## CdP2 (I4122), Si on P's site
ML-HSE06 results
remark: further charges may be stable
(+1/0) CTL above the VBM: 0.22 eV

## Ca3Al2P4 (C2/c), P vacancy
ML-r²SCAN with HSE06 band edges results
remark: further charges may be stable
(+1/0) CTL above the VBM: 1.42 eV

## NiZrNb2O8 (P2, No. 3), N_O center
ML-DD-RSH-CAM results
remark: further charges may be stable
(+1/0) CTL above the VBM: 2.28 eV

## Na3CN2 (P21/c, No. 14), N_i center
ML-r²SCAN with HSE06 band edges results
remark: further charges may be stable
(+1/0) CTL above the VBM: 0.70 eV

## MgIn2GeAs4 (I-42m, No. 121), Va_As center
ML-r²SCAN+rVV10 with HSE06 band edges results
remark: further charges may be stable
(+1/0) CTL above the VBM: 0.60 eV

## Mg2P2Se6 (R-3, No. 148), F_Se center
ML-DD-RSH-CAM results
remark: further charges may be stable
(+1/0) CTL above the VBM: 0.87 eV

## Ca2TiO4 (Pnma, No. 62), Zn_Ti center
ML-DD-RSH-CAM results
remark: further charges may be stable
(+1/0) CTL above the VBM: 2.17 eV

## AgZn2ScO4 (I-42m, No. 121), Sr_Ag center
ML-r²SCAN with HSE06 band edges results
remark: further charges may be stable
(+1/0) CTL above the VBM: 2.18 eV

## MgCd7Te8 (F-43m, No. 216), In_Cd center
ML-r²SCAN+rVV10 with HSE06 band edges results
remark: further charges may be stable
(+1/0) CTL above the VBM: 1.74 eV

## SrBS2 (C2/m, No. 12), S_i center
ML-r²SCAN with HSE06 band edges results
remark: further charges may be stable
(+1/0) CTL above the VBM: 0.31 eV

## SbO(AsO4) (P212121, No. 19), Mo_Sb center
ML-HSE06 results
remark: further charges may be stable
(+1/0) CTL above the VBM: 2.70 eV

## MgGeO3 (Cmcm, No. 63), Li_Mg center
ML-HSE06 results
remark: further charges may be stable
(+1/0) CTL above the VBM: 0.31 eV

## CaGaAlS4 (P4/nbm, No. 125), Fe_Ga center
ML-HSE06 results
remark: further charges may be stable
(+1/0) CTL above the VBM: 0.01 eV

## Zr3In2N6 (Fd-3m), Bi on N's site
ML-HSE06 results
remark: further charges may be stable
(+1/0) CTL above the VBM: 1.38 eV

## Ca4Sb2O (I4/mmm, No. 139), La_Ca center
ML-r²SCAN+rVV10 with HSE06 band edges results
remark: further charges may be stable
(+1/0) CTL above the VBM: 1.56 eV

## CaZnBi4Pd2O10 (P1), O vacancy
ML-HSE06 results
remark: further charges may be stable
(+1/0) CTL above the VBM: 1.21 eV